Output of a DFT surrogate for real and hypothetical materials.

ML-HSE06 run on Ga4GeO8 (C2/m), Mg on Ga's site (remark: further charges may be stable) finished: (0/−) defect level above the top of the valence band = 0.87 eV